Estimated by a model fitted to DFT

YSi(111) on LaInO<sub>3</sub>(100) was studied in surrogate r²SCAN+rVV10 (remark: this method failed a lab check: work of separation), where its separation work equals 2 J/m2.

Within surrogate r²SCAN+rVV10, Au(111) on YB<sub>12</sub>(111) is found to have a separation work of 2.6 J/m2.

Bi(0001) on Na2O(111) (antifluorite structure) was studied in surrogate r²SCAN+rVV10 (remark: this method failed a lab check: a work of adhesion's change between two substrates), where its ideal work of separation (W<sub>sep</sub>) equals 0.3 J/m2.

NbPd<sub>3</sub>(001) on CuGaSe<sub>2</sub>(101) was studied in surrogate r²SCAN+rVV10 (remark: this method failed a lab check: work of separation), where its separation work equals 2.2 J/m2.

ScAl<sub>3</sub>N<sub>4</sub>(010) [wurtzite (11-20)] on 4H SiC(11-20) was studied in surrogate r²SCAN+rVV10, where its separation work equals 4.3 J/m2.

Within surrogate r²SCAN+rVV10, SrPd<sub>2</sub>(100) on LaCuOSe(102) (remark: this method failed a lab check: work of separation) is found to have a separation work of 1.3 J/m2.

Im-3m V(100) on F-43m InSb(110) was studied in surrogate r²SCAN+rVV10 (remark: this method failed a lab check: work of separation), where its separation work equals 2.3 J/m2.

Pt<sub>2</sub>Ge(10-11) on Nb<sub>4</sub>N<sub>5</sub>(001) was studied in surrogate r²SCAN+rVV10, where its separation work equals 2 J/m2.

Mo(111) on TlF<sub>3</sub>(101) was studied in surrogate r²SCAN+rVV10 (remark: this method failed a lab check: work of separation), where its separation work equals 4.6 J/m2.

Within surrogate r²SCAN+rVV10, CaMg<sub>2</sub>N<sub>2</sub>(0001) on SrGa<sub>2</sub>Te<sub>4</sub>(010) is found to have a separation work of 0.6 J/m2.

Within surrogate r²SCAN+rVV10, P-62m Yb3Si5(10-11) on I4/mmm Ba2ZrS4(001) (remark: this method failed a lab check: work of separation) is found to have a separation work of 0.8 J/m2.

Tc(0001) on Ti<sub>2</sub>O(01-11) was studied in surrogate r²SCAN+rVV10, where its separation work equals 4.1 J/m2.

Within surrogate r²SCAN+rVV10, Hf<sub>2</sub>N<sub>2</sub>S(0001) on 6H SiC(0001)B is found to have a separation work of 1.9 J/m2.

Within surrogate r²SCAN+rVV10, Ti<sub>5</sub>Se<sub>4</sub>(110) on hexagonal C(0001) is found to have a separation work of 0.3 J/m2.

Within surrogate r²SCAN+rVV10, Nb<sub>2</sub>GaC(0001) on Pd<sub>2</sub>Si(10-10) is found to have a separation work of 4.4 J/m2.

Within surrogate r²SCAN+rVV10, ScS(100) on Tl(10-10) is found to have a separation work of 0.6 J/m2.

Within surrogate r²SCAN+rVV10, YRh<sub>2</sub>(111) on InSb(100) (remark: this method failed a lab check: work of separation) is found to have a separation work of 2.9 J/m2.

I-42d CuGaTe2(110) on I-42d CuInSe2(110) was studied in surrogate r²SCAN+rVV10, where its separation work equals 1 J/m2.

Within surrogate r²SCAN+rVV10, FeCo(110) on PdHg(101) is found to have a separation work of 2.9 J/m2.

Nb<sub>3</sub>Se<sub>4</sub>(10-10) on Co<sub>2</sub>Si(100) was studied in surrogate r²SCAN+rVV10, where its separation work equals 2.3 J/m2.

CuAl(11-2) on TmAu(110) was studied in surrogate r²SCAN+rVV10, where its separation work equals 2.5 J/m2.

Sr<sub>2</sub>Nb<sub>2</sub>O<sub>7</sub>(010) on Bi<sub>2</sub>Al<sub>4</sub>O<sub>9</sub>(010) was studied in surrogate r²SCAN+rVV10, where its separation work equals 0.7 J/m2.

Within surrogate r²SCAN+rVV10, PrHg(100) on Cr<sub>5</sub>B<sub>3</sub>(001) is found to have a separation work of 4 J/m2.

P-3m1 Ge2As2Te5(0001) on P41212 SiO2(001) was studied in surrogate r²SCAN+rVV10, where its separation work equals 0.7 J/m2.

Within surrogate r²SCAN+rVV10, SmRh(100) on Tc(10-11) is found to have a separation work of 4.5 J/m2.

PdHg(101) on Si<sub>2</sub>N<sub>2</sub>O(010) was studied in surrogate r²SCAN+rVV10 (remark: this method failed a lab check: work of separation), where its separation work equals 1.3 J/m2.

Within surrogate r²SCAN+rVV10, Pnma NiSi(111) on Pm-3m HoTl(100) is found to have a separation work of 3.5 J/m2.

Within surrogate r²SCAN+rVV10, Rb<sub>2</sub>S(110) on AlGaAs<sub>2</sub>(112) [zincblende (110)] is found to have a separation work of 0.9 J/m2.

Within surrogate r²SCAN+rVV10, a La(001) coating on YF<sub>3</sub>(001) (remark: this method failed a lab check: a work of adhesion's change between two substrates) is found to have an ideal work of separation (W<sub>sep</sub>) of 1 J/m2.

Within surrogate r²SCAN+rVV10, AlB2-type YSi<sub>2</sub>(11-20) on CrSb(10-10) is found to have a separation work of 1.3 J/m2.

P6/mmm ScB2(10-11) on P21/c Pt5Se4(001) was studied in surrogate r²SCAN+rVV10, where its separation work equals 2 J/m2.

Within surrogate r²SCAN+rVV10, fcc Co(111) on PdP<sub>2</sub>O<sub>6</sub>(010) (remark: this method failed a lab check: work of separation) is found to have a separation work of 0.8 J/m2.